crystal, functional, remark, Schottky barrier height for electrons [eV]
ErGa3/silicon(110) contact, ML-r2SCAN with HSE06 band edges, this method failed a lab check; 4f levels left out, 0.52
PdBi2/c-BN(001) contact, ML-r2SCAN with HSE06 band edges, this method failed a lab check, 2.94
LaPt5/zinc oxide (10-10) contact, ML-r2SCAN with HSE06 band edges, this method failed a lab check, -0.04
AuSn on AlGaN2(0001), ML-r2SCAN with HSE06 band edges, this method failed a lab check, 1.68
Au3In on ZnO(000-1), ML-r2SCAN with HSE06 band edges, this method failed a lab check, 0.41
Ti3Au/AlGaN2(10-10) contact, ML-r2SCAN with HSE06 band edges, this method failed a lab check, 1.44
HfMo2/Ga2AsSb(110) contact, ML-r2SCAN with HSE06 band edges, this method failed a lab check, 0.05
PdGa/aluminum nitride (0001) contact, ML-r2SCAN with HSE06 band edges, this method failed a lab check, 2.68
scandium/zinc oxide (0001) contact, ML-r2SCAN with HSE06 band edges, this method failed a lab check, 0.10
dimolybdenum boride/AlGaAs2(001) contact, ML-r2SCAN with HSE06 band edges, this method failed a lab check, 0.89
Ti3Au/gallium arsenide (001) contact, ML-r2SCAN with HSE06 band edges, this method failed a lab check, 0.53
Zr3Cu4Si2/germanium(111) contact, ML-r2SCAN with HSE06 band edges, this method failed a lab check, 0.46
dihafnium silicide/N-terminated diamond(001) contact, ML-r2SCAN with HSE06 band edges, this method failed a lab check, 3.41
Fe3Ga/4H-SiC(000-1) contact, ML-r2SCAN with HSE06 band edges, this method failed a lab check, 1.31
YRh2/germanium(110) contact, ML-r2SCAN with HSE06 band edges, this method failed a lab check, 0.51
ScCu/silicon(110) contact, ML-r2SCAN with HSE06 band edges, this method failed a lab check, 0.27
OsO2 on Si(110), ML-r2SCAN with HSE06 band edges, this method failed a lab check, 0.38
ScP on 6H-SiC(0001), ML-r2SCAN with HSE06 band edges, this method failed a lab check, 1.18
zirconium dodecaboride/InGaAs2(110) contact, ML-r2SCAN with HSE06 band edges, this method failed a lab check, -0.25
pentatitanium trisilicide/β-Ga2O3(100) contact, ML-r2SCAN with HSE06 band edges, this method failed a lab check, 0.14
Mo3S4/gallium nitride (0001) contact, ML-r2SCAN with HSE06 band edges, this method failed a lab check, 0.43
PdPb2/aluminum nitride (0001) contact, ML-r2SCAN with HSE06 band edges, this method failed a lab check, 2.30
TiAl3 on AlP(001), ML-r2SCAN with HSE06 band edges, this method failed a lab check, 0.48
HfGa3/gallium antimonide (001) contact, ML-r2SCAN with HSE06 band edges, this method failed a lab check, 0.38
Ti2Cu3 on 4H-SiC(000-1), ML-r2SCAN with HSE06 band edges, this method failed a lab check, 1.17
PdGa/germanium(110) contact, ML-r2SCAN with HSE06 band edges, this method failed a lab check, 0.61
lead/zinc oxide (10-10) contact, ML-r2SCAN with HSE06 band edges, this method failed a lab check, -0.01
Nb3Os/silicon(001) contact, ML-r2SCAN with HSE06 band edges, this method failed a lab check, 0.36
ZrCu5 on InAlP2(001), ML-r2SCAN with HSE06 band edges, this method failed a lab check, 0.93
TiTe on ZnS(001), ML-r2SCAN with HSE06 band edges, this method failed a lab check, 0.96
"ScRh/silicon(001) contact, with interfacial B", ML-r2SCAN with HSE06 band edges, this method failed a lab check, 0.35
lutetium diboride/aluminum arsenide (001) contact, ML-r2SCAN with HSE06 band edges, this method failed a lab check, 0.64